Machine-learning estimates, not calculations

Crystal	Space group	Case	Method	Migration barrier [eV]
BN	F-43m	Ca hopping via vacancies, zinc-blende, on B's site, paired with a vacancy of B, charge -4	ML-predicted HSE06	3.47